Approximate values from a learned model (not simulated directly)

With ML-r²SCAN, we obtain for Nb2NiRh in I4/mmm an intraband plasma frequency of 6.72 eV. With ML-r²SCAN, we obtain for CaLaAl4In3Ge in P-6m2, hexagonal an intraband plasma frequency of 4.14 eV. With ML-r²SCAN, we obtain for TaPdPt4 in C2/m, monoclinic an intraband plasma frequency of 4.44 eV. With ML-r²SCAN, we obtain for Pt5Rh6Ag in Immm, orthorhombic an intraband plasma frequency of 4.98 eV. Calculations on Y3Ir8B6 in Fmmm, orthorhombic with ML-r²SCAN yield an intraband plasma frequency of 3.03 eV. Calculations on CePt2Si2 in P4/nmm with ML-r²SCAN yield an intraband plasma frequency of 3.41 eV. Calculations on LaIrAg in Cmcm, orthorhombic with ML-r²SCAN yield an intraband plasma frequency of 3.69 eV. Calculations on SrRhV2O8 in P-3m1 with ML-r²SCAN yield an intraband plasma frequency of 0.90 eV. With ML-r²SCAN, we obtain for Sc4Mg5Ti in P4/mmm an intraband plasma frequency of 2.66 eV. With ML-r²SCAN, we obtain for Sr8Pd2Rh in C2/m, monoclinic an intraband plasma frequency of 2.18 eV. With ML-r²SCAN, we obtain for Ba9In3N2 in P-3m1 an intraband plasma frequency of 1.79 eV. Calculations on Nb2BaCu2P2 in R-3m, rhombohedral with ML-r²SCAN yield an intraband plasma frequency of 2.80 eV. With ML-r²SCAN, we obtain for Sr7Ir6O21 in R3 an intraband plasma frequency of 0.68 eV. Calculations on HfMg3 in P63/mmc, hexagonal with ML-r²SCAN yield an intraband plasma frequency of 3.57 eV. With ML-r²SCAN, we obtain for Ti6SnBi in P-6m2, hexagonal an intraband plasma frequency of 2.05 eV. With ML-r²SCAN, we obtain for Sc3CrC7 in Cmcm, orthorhombic an intraband plasma frequency of 1.89 eV. With ML-r²SCAN, we obtain for NiCuSn in P42/mmc, tetragonal an intraband plasma frequency of 6.29 eV. Calculations on Y3CuZn in C2/m, monoclinic with ML-r²SCAN yield an intraband plasma frequency of 2.20 eV. With ML-r2SCAN+rVV10, we obtain for MgIn4N5 in P4/mbm, tetragonal an intraband plasma frequency of 2.62 eV. With ML-r2SCAN, from the Fermi surface, we obtain for Fe4PtSi3 in P21/m, monoclinic a mean plasma energy ħω_p of 3.10 eV. Calculations on SrLaIn4 in Imm2 with ML-r²SCAN yield an intraband plasma frequency of 2.99 eV. Calculations on Sn6NbAl in P63mc, hexagonal with ML-r²SCAN yield an intraband plasma frequency of 2.93 eV. Calculations on Ni9Se8 in Fm-3m with ML-r²SCAN yield an intraband plasma frequency of 2.85 eV. Calculations on Ca3Mg12Zn2Ga4 in P42/mnm, tetragonal with ML-r²SCAN yield an intraband plasma frequency of 3.56 eV.